1. B3BeTa3 (Imm2): ML-r2SCAN elastic constant C11 559 GPa
2. As3K2 (Fmmm): ML-r2SCAN+rVV10 elastic constant C11 38 GPa